Rough figures, taken from calculations and perturbed at random

crystal & case & theory & result \\
\hline
B1 MgO & single Ga atom replacing Mg and the Mg monovacancy side by side & approximate HSE06 & fixed-charge binding energy for Ga_Mg(-1) + v_Mg(-2) → Ga_Mg–v_Mg(-3) -0.21 eV \\
β-Ga2O3 & Si substituting for Ga beside N in place of one O atom & approximate HSE06 & neutral binding energy 1.57 eV \\